Surrogate-model predictions

crystal	theory	remark	work of separation [J m⁻²]
β-W (100)/PtTe$_2$ (0001) interface	ML-r²SCAN+rVV10	-	2.51
Y$_2$C (0001)/LaPb$_3$ (111) interface	ML-r²SCAN+rVV10	-	2.08
CaSb$_2$O$_6$ (10-12)/Rb$_2$TeCl$_6$ (100) interface	ML-r²SCAN+rVV10	-	0.34
CoSi$_2$ (111)/Sn (110) interface	ML-r²SCAN+rVV10	-	1.72
MnGa (001)/ThN (111) interface	ML-r²SCAN+rVV10	-	3.17
I41/amd Mo2N(100) on Cmcm VB(111)	ML-r²SCAN+rVV10	-	4.3
PdCu$_3$ (111)/BeF$_2$ (10-10) interface	ML-r²SCAN+rVV10	this method failed a lab check: work of separation	0.55
Mo$_5$Si$_3$ (110)/CoPt (101) interface	ML-r²SCAN+rVV10	-	4.07
Mg (0001) on top of AlF$_3$ (11−20)	ML-r²SCAN+rVV10	this method failed a lab check: a work of adhesion's change between two substrates	0.44
HoTl (110)/LaMg$_3$ (111) interface	ML-r²SCAN+rVV10	-	1.79
Pnma PdSi(101) on Pm-3m VRh3(100)	ML-r²SCAN+rVV10	-	3.93
Im-3m Cs(110) on I4/mmm Gd2BiO2(001)	ML-r²SCAN+rVV10	-	1.1
CdP$_2$ (100)/CsAu (100) interface	ML-r²SCAN+rVV10	-	0.72
Nb$_5$Si$_3$ (100)/Ag (111) interface	ML-r²SCAN+rVV10	-	2.6
AlGaAs$_2$ (112) [zincblende (110)]/AlInAs$_2$ (100) [zincblende (110)] interface	ML-r²SCAN+rVV10	-	1.8
P63/mmc La(0001) on I4/mcm CuAl2(101)	ML-r²SCAN+rVV10	-	2.5
Sr$_3$Sn$_2$O$_7$ (100)/Cu$_2$ZnSnSe$_4$ (100) interface	ML-r²SCAN+rVV10	-	0.41
Cr (110)/RuSb$_2$ (010) interface	ML-r²SCAN+rVV10	this method failed a lab check: work of separation	2.57
LuPO$_4$ (100)/TlErS$_2$ (0001) interface	ML-r²SCAN+rVV10	-	0.23
TaNi$_2$ (001)/NaCl (110) interface	ML-r²SCAN+rVV10	this method failed a lab check: work of separation	0.68
Fm-3m ScB12(111) on Im-3m Li(110)	ML-r²SCAN+rVV10	-	3.72
Rb$_3$AuO (110)/ZnAs (010) interface	ML-r²SCAN+rVV10	-	0.51
AlB2-type YSi$_2$ (11-20)/Ba$_2$HfS$_4$ (110) interface	ML-r²SCAN+rVV10	this method failed a lab check: work of separation	0.66
Cmcm VB(001) on Im-3m Cr(100)	ML-r²SCAN+rVV10	-	4.88